Estimates for ideal, clean interfaces

formula & method & remark & work of separation [J/m²] \\
\hline
Ibam SiS2(010) on Fm-3m LiF(100) & surrogate r2SCAN+rVV10 & - & 0.21 \\
tantalum (110) in contact with yttrium orthoaluminate (001) & surrogate r2SCAN+rVV10 & this method failed a lab check: a work of adhesion's change between two substrates & 2.12 \\
SrZn$_2$As$_2$ (0001) covered by FeNi$_3$ (111) & surrogate r2SCAN+rVV10 & this method failed a lab check: work of separation & 2.15 \\
KErS$_2$ (10$\bar{1}$4) covered by Si$_3$Ge (210) [diamond structure (310)] & surrogate r2SCAN+rVV10 & - & 0.82 \\
silver aluminum telluride (103) covered by calcium (100) & surrogate r2SCAN+rVV10 & this method failed a lab check: work of separation & 1.73 \\
thallium (0001) in contact with hafnium germanate (001) & surrogate r2SCAN+rVV10 & this method failed a lab check: a work of adhesion's change between two substrates & 0.5 \\
zinc indium selenide (001) covered by barium magnesium tungstate (100) & surrogate r2SCAN+rVV10 & - & 1.09 \\
samarium (0001) covered by NbRh$_3$ (111) & surrogate r2SCAN+rVV10 & - & 3.7 \\
Fm-3m ScN(100) on R-3c TeO3(01-12) & surrogate r2SCAN+rVV10 & - & 2.17 \\
Pm-3m YZn(111) on R-3c AlF3(10-11) & surrogate r2SCAN+rVV10 & this method failed a lab check: work of separation & 1.5 \\
P-3m1 Ti2O(0001) on Pm-3m PrHg(110) & surrogate r2SCAN+rVV10 & - & 2.69 \\
NaHoS$_2$ (10$\bar{1}$4) covered by cesium tellurium bromide (100) & surrogate r2SCAN+rVV10 & - & 0.25 \\
Pm-3m ScPt3(100) on I4/mcm SrS2(112) & surrogate r2SCAN+rVV10 & this method failed a lab check: work of separation & 1.88 \\
zirconium nitride (100) covered by Nb$_3$B$_2$ (100) & surrogate r2SCAN+rVV10 & - & 3.59 \\
P-3m1 Ni2In3(10-10) on P63/mmc La(0001) & surrogate r2SCAN+rVV10 & - & 2.76 \\
MgB$_9$N (0001) covered by ZrRh$_3$ (111) & surrogate r2SCAN+rVV10 & this method failed a lab check: work of separation & 5.42 \\